# Values estimated by a neural network for materials that may not exist

Q: What does ML-r2SCAN meta-GGA give for RaTa₆O₁₆ (Amm2)?
A: The r2SCAN-calculated ε_inf is 5.05.

Task: estimate the ML-r2SCAN meta-GGA result for Ga₂HfO₅ (P2₁/c) (remark: without LO-TO splitting).
Answer: top zone-centre optical mode 834 1/cm